A fitted model's guesses for possibly hypothetical materials:

H<sub>10</sub>Al<sub>2</sub>C<sub>2</sub> [Pc, no. 7] by ML-r2SCAN+rVV10 -> gap to the next-higher conduction band 0.2 eV
Ba<sub>13</sub>Ta<sub>6</sub>TiAl<sub>2</sub>O<sub>33</sub> [P-3c1, no. 165] by ML-r²SCAN -> gap to the next-higher conduction band 0.0 eV